Estimated by a model fitted to DFT

When PaAs(100)/ZnIn$_{2}$Se$_{4}$(100) is calculated with ML-r²SCAN+rVV10 (remark: this method failed a lab check: work of separation), the ideal work of separation (W$_{sep}$) is 0.99 J/m².

When LiCl(110) covered by Sn(100) is calculated with ML-r²SCAN+rVV10 (remark: this method failed a lab check: a work of adhesion's change between two substrates), the separation work is 0.3 J/m².

We ran ML-r²SCAN+rVV10 on SrF$_{2}$(111)/LiCl(100) and found that its ideal work of separation (W$_{sep}$) is 0.51 J/m².

We ran ML-r²SCAN+rVV10 on Pnma Ni3B(010) on Pm-3m PdCu3(111) and found that its ideal work of separation (W$_{sep}$) is 4.04 J/m².

When Fd-3m LaRh2(110) on Cmcm CaPtO3(110) is calculated with ML-r²SCAN+rVV10 (remark: this method failed a lab check: work of separation), the ideal work of separation (W$_{sep}$) is 4.33 J/m².

We ran ML-r²SCAN+rVV10 on Pm-3m KZnF3(100) on I4/mmm Ba2PbO4(001) and found that its ideal work of separation (W$_{sep}$) is 0.91 J/m².

When Im-3m W(100) on Fd-3m LaMg2(100) is calculated with ML-r²SCAN+rVV10, the ideal work of separation (W$_{sep}$) is 3.21 J/m².

We ran ML-r²SCAN+rVV10 on Ta$_{2}$GaC(0001)/V$_{2}$MoO$_{8}$(010) (remark: this method failed a lab check: work of separation) and found that its ideal work of separation (W$_{sep}$) is 4.13 J/m².

When Pm-3m SrTl(111) on P63/mmc Ti2AlN(0001) is calculated with ML-r²SCAN+rVV10, the ideal work of separation (W$_{sep}$) is 2.6 J/m².

When P6/mmm LaZn5(0001) on P4/ncc Sr3SiO5(110) is calculated with ML-r²SCAN+rVV10 (remark: this method failed a lab check: work of separation), the ideal work of separation (W$_{sep}$) is 1.3 J/m².

When TiGe$_{2}$(111)/CaGa$_{2}$As$_{2}$(10$\bar{1}$4) is calculated with ML-r²SCAN+rVV10 (remark: this method failed a lab check: work of separation), the ideal work of separation (W$_{sep}$) is 0.87 J/m².

We ran ML-r²SCAN+rVV10 on HfW$_{2}$(111)/Fe$_{3}$C(010) and found that its ideal work of separation (W$_{sep}$) is 5.55 J/m².

We ran ML-r²SCAN+rVV10 on TiN(100)/Bi(01$\bar{1}$2) and found that its ideal work of separation (W$_{sep}$) is 0.77 J/m².

We ran ML-r²SCAN+rVV10 on Pm-3m SrHg(111) on P-3m1 Ba5Ta4O15(0001) (remark: this method failed a lab check: work of separation) and found that its ideal work of separation (W$_{sep}$) is 1.47 J/m².

We ran ML-r²SCAN+rVV10 on Ag$_{2}$GeS$_{3}$(110)/InN(0001)A and found that its ideal work of separation (W$_{sep}$) is 1.63 J/m².

When Pnma SnS(100) on I-42d AgAlTe2(110) is calculated with ML-r²SCAN+rVV10, the ideal work of separation (W$_{sep}$) is 0.24 J/m².

We ran ML-r²SCAN+rVV10 on Ca$_{2}$SiO$_{4}$(010)/InF$_{3}$(01$\bar{1}$2) and found that its ideal work of separation (W$_{sep}$) is 1.99 J/m².

When PtGe(001)/LaRh(001) is calculated with ML-r²SCAN+rVV10, the ideal work of separation (W$_{sep}$) is 2.61 J/m².

When TiN(100)/SrCaGe(100) is calculated with ML-r²SCAN+rVV10 (remark: this method failed a lab check: work of separation), the ideal work of separation (W$_{sep}$) is 0.65 J/m².

When Rb$_{2}$PtS$_{2}$(001)/SrF$_{2}$(111) is calculated with ML-r²SCAN+rVV10, the ideal work of separation (W$_{sep}$) is 0.27 J/m².

When Li$_{2}$Se(111)/Bi$_{2}$Se$_{3}$(0001) is calculated with ML-r²SCAN+rVV10, the ideal work of separation (W$_{sep}$) is 0.37 J/m².

We ran ML-r²SCAN+rVV10 on Ti$_{2}$N(110)/Tl$_{2}$O(0001) (remark: this method failed a lab check: work of separation) and found that its ideal work of separation (W$_{sep}$) is 1.61 J/m².

When ZrTe$_{2}$(0001)/Ti$_{5}$Si$_{4}$(001) is calculated with ML-r²SCAN+rVV10, the ideal work of separation (W$_{sep}$) is 1.35 J/m².

When P4/mmm MnAl(001) on Pna21 BiInO3(110) is calculated with ML-r²SCAN+rVV10 (remark: this method failed a lab check: work of separation), the ideal work of separation (W$_{sep}$) is 2.28 J/m².

When TiN(100)/Ir$_{2}$Si(001) is calculated with ML-r²SCAN+rVV10, the ideal work of separation (W$_{sep}$) is 2.35 J/m².

We ran ML-r²SCAN+rVV10 on Ca-terminated CaSnO$_{3}$(010) covered by Al(001) (remark: this method failed a lab check: a work of adhesion's change between two substrates) and found that its separation work is 1.4 J/m².

When HoHg(110)/TmNiSb(110) is calculated with ML-r²SCAN+rVV10 (remark: this method failed a lab check: work of separation), the ideal work of separation (W$_{sep}$) is 2.17 J/m².

When P6/mmm BaAg5(0001) on Fddd TiGe2(010) is calculated with ML-r²SCAN+rVV10, the ideal work of separation (W$_{sep}$) is 1.76 J/m².

We ran ML-r²SCAN+rVV10 on AuBr(001)/Si(100) and found that its ideal work of separation (W$_{sep}$) is 0.48 J/m².

When NiAl(111)/InS(010) is calculated with ML-r²SCAN+rVV10 (remark: this method failed a lab check: work of separation), the ideal work of separation (W$_{sep}$) is 2.06 J/m².

We ran ML-r²SCAN+rVV10 on Pd$_{3}$S(001)/CsBr(110) (remark: this method failed a lab check: work of separation) and found that its ideal work of separation (W$_{sep}$) is 0.56 J/m².

We ran ML-r²SCAN+rVV10 on Sr(001) on VSi2(0001) (C40 structure) (remark: this method has passed no lab check, and failed one on pairs that react) and found that its separation work is 1.4 J/m².